Estimated by a model fitted to DFT

formula  functional  remark  separation work [J/m2]
Fm-3m RbH(110) on Imma NiFe2O4(100) [spinel (110)]  surrogate r2SCAN+rVV10  -  1.1
TaS$_2$ (0001) [P6$_3$/mmc] grown on Au$_2$O$_3$ (100) [Fdd2]  surrogate r2SCAN+rVV10  this method failed a lab check: work of separation  0.44